Machine-learning estimates, not calculations

{"compound": "low quartz (silicon dioxide)", "system": "Sn_Si-Va_O", "method": "ML-estimated HSE", "remark": "shallow levels aren't counted", "(+2/0) defect level below the bottom of the conduction band [eV]": 5.65}